Estimates, from a fitted model

# ML-estimated Debye temperature θ_D [K]; ML-estimated volume per atom [Å³]; ML-estimated compression modulus [GPa]
LiS2O: 300, 17.7, 19.0
HfPd2As2: 230, 16.8, 131
YGe2Au: 250, 19.7, 101
YbBe: 240, 21, 43.3
ZnCu3N: 300, 11.7, 126
CeSn2Ir3: 260, 19.5, 157
CsMn2MgH4P3S14: 240, 22, 23.0
ZrFe1.93Co0.07: 430, 14.8, 144
RbNaZrSi3H4O11: 430, 12.5, 42.4
GaPd2Se2: 220, 18.7, 91
Rb7S10: 190, 31, 17.9
ScPtSi: 310, 16.3, 163
B4Fe5La2: 430, 13.2, 134
I7Nb3: 140, 32, 22.0
Cd2YIrO6: 380, 12.6, 159
Fe0.899Si1.8Al0.2: 700, 12.5, 164